Machine-learning estimates, not calculations

[ML-predicted r2SCAN+rVV10] Ta2GaC(0001) [P63/mmc]/sodium(111) [Im-3m] interface: ideal work of separation (W_sep) = 1.66 J/m²
[ML-predicted r2SCAN+rVV10] barium titanate (100) [P4mm]/indium monosulfide (100) [Pnnm] interface: ideal work of separation (W_sep) = 0.44 J/m²
[ML-predicted r2SCAN+rVV10] Ni2In3(10-10) [P-3m1]/Ag3PSe4(110) [Pmn21] interface (remark: this method failed a lab check: work of separation): ideal work of separation (W_sep) = 1.1 J/m²
[ML-predicted r2SCAN+rVV10] Co2MnSi(110) [Fm-3m]/copper gallium diselenide (110) [I-42d] interface (remark: this method failed a lab check: work of separation): ideal work of separation (W_sep) = 1.75 J/m²
[ML-predicted r2SCAN+rVV10] P4/nmm AcOCl(001) on I41/amd Mg2NF(101): ideal work of separation (W_sep) = 0.35 J/m²
[ML-predicted r2SCAN+rVV10] Pm-3m HoRh(110) on Fm-3m CoSi2(111): ideal work of separation (W_sep) = 3.36 J/m²
[ML-predicted r2SCAN+rVV10] sodium(110) [Im-3m]/ThNi2(10-11) [P6/mmm] interface: ideal work of separation (W_sep) = 0.93 J/m²
[ML-predicted r2SCAN+rVV10] nickel(111)/calcium molybdate (001) interface (remark: this method failed a lab check: a work of adhesion's change between two substrates): separation work = 1.02 J/m²
[ML-predicted r2SCAN+rVV10] cerium(001)/tantalum monoboride (101) interface (remark: this method has passed no lab check, and failed one on pairs that react): separation work = 3.4 J/m²
[ML-predicted r2SCAN+rVV10] Pt3Sn(111)/brookite-structured titanium dioxide (001) interface (remark: this method failed a lab check: a work of adhesion's change between two substrates): separation work = 1.08 J/m²
[ML-predicted r2SCAN+rVV10] palladium(001)/zinc blende-structured boron nitride (110) interface (remark: this method failed its lab check): separation work = 1.85 J/m²
[ML-predicted r2SCAN+rVV10] platinum(110) [Fm-3m]/tantalum nitride (100) [Fm-3m] interface: ideal work of separation (W_sep) = 3.83 J/m²
[ML-predicted r2SCAN+rVV10] tin(101) [I41/amd]/indium arsenide (110) [F-43m] interface (remark: this method failed a lab check: work of separation): ideal work of separation (W_sep) = 0.78 J/m²
[ML-predicted r2SCAN+rVV10] gold(110) [Fm-3m]/Ru2B3(10-10) [P63/mmc] interface: ideal work of separation (W_sep) = 2.98 J/m²
[ML-predicted r2SCAN+rVV10] copper(100) [Fm-3m]/dicalcium silicide (011) [Pnma] interface (remark: this method failed a lab check: work of separation): ideal work of separation (W_sep) = 1.9 J/m²
[ML-predicted r2SCAN+rVV10] rhenium(0001)/Sn-terminated zirconium tin carbide (0001) interface (remark: this method has passed no lab check, and failed one on pairs that react): separation work = 3.5 J/m²
[ML-predicted r2SCAN+rVV10] Ia-3d Y3Al5O12(110) on R-3 Ba2BiSbO6(11-20): ideal work of separation (W_sep) = 1.72 J/m²
[ML-predicted r2SCAN+rVV10] P4132 Ta3Al2C(100) on I41/amd Zr9S2(001): ideal work of separation (W_sep) = 4.46 J/m²
[ML-predicted r2SCAN+rVV10] P63/mmc Sr(10-11) on P-3m1 AgScSe2(10-10) (remark: this method failed a lab check: work of separation): ideal work of separation (W_sep) = 1.58 J/m²
[ML-predicted r2SCAN+rVV10] TiRe(110) [Pm-3m]/indium phosphide (100) [F-43m] interface (remark: this method failed a lab check: work of separation): ideal work of separation (W_sep) = 3.44 J/m²
[ML-predicted r2SCAN+rVV10] SrHg(110) [Pm-3m]/yttrium monosilicide (001) [Cmcm] interface: ideal work of separation (W_sep) = 1.33 J/m²
[ML-predicted r2SCAN+rVV10] TaNi2(110) [I4/mmm]/LaCu2(0001) [P6/mmm] interface: ideal work of separation (W_sep) = 3.51 J/m²
[ML-predicted r2SCAN+rVV10] palladium monogermanide (101) [Pnma]/germanium monosulfide (100) [Pnma] interface (remark: this method failed a lab check: work of separation): ideal work of separation (W_sep) = 1 J/m²
[ML-predicted r2SCAN+rVV10] titanium ditelluride (0001) [P-3m1]/Mn2Au(001) [I4/mmm] interface: ideal work of separation (W_sep) = 1.43 J/m²